Estimates for ideal, clean interfaces

PdCoO₂(0001) on YH₂(111) / ML-r²SCAN+rVV10 / work of separation W_sep 4.76 J/m^2
BaNbO₃(100) on Cu₃VSe₄(100) / ML-r²SCAN+rVV10 (remark: this method failed a lab check: work of separation) / work of separation W_sep 1.53 J/m^2
Cu₃Al(001) on SrO(100) / ML-r²SCAN+rVV10 (remark: this method failed a lab check: work of separation) / work of separation W_sep 0.92 J/m^2
Pm-3m TiRu(100) on Fm-3m Xe(111) / ML-r²SCAN+rVV10 (remark: this method failed a lab check: work of separation) / work of separation W_sep 0.38 J/m^2
SrPd₂(111) on BaMoO₃(100) / ML-r²SCAN+rVV10 / work of separation W_sep 1.66 J/m^2
VIr₃(100) on Ga(001) / ML-r²SCAN+rVV10 / work of separation W_sep 4.28 J/m^2
Nd(0001) on Cu₃Sn(001) / ML-r²SCAN+rVV10 / work of separation W_sep 2.34 J/m^2
Pnma Pt2Ge3(201) on Cmmm CdUO4(010) / ML-r²SCAN+rVV10 (remark: this method failed a lab check: work of separation) / work of separation W_sep 1.04 J/m^2